Surrogate-model predictions

| Crystal | Symmetry | Case | Functional | Remark | Result |
|---|---|---|---|---|---|
| 4H-silicon carbide | P6_3mc | complex formed by a tin-on-carbon substitution and a tin-on-silicon substitution | estimated HSE06 | - | Eb for n-type limit, EF = Ec (positive if bound) -0.48 eV |
| monoclinic HfO2 | P21/c | vacancy of Hf next to interstitial Cr | estimated HSE06 | - | Eb for Va(Hf)[2-] + Cr(i)[2+] ⇌ (Va(Hf)-Cr(i))[0] (positive if bound) 5.47 eV |
| zinc-blende gallium phosphide | - | complex formed by a chlorine-on-phosphorus substitution and a zirconium-on-gallium substitution | ML-estimated HSE06 | shallow levels aren't counted | (0/-) level relative to the valence band maximum 2.09 eV |
| w-aluminum nitride | - | complex formed by a gallium-on-aluminum substitution and a strontium-on-aluminum substitution | ML-predicted HSE06 | - | Eb for EF = Ev + Eg/2 (positive if bound) -0.03 eV |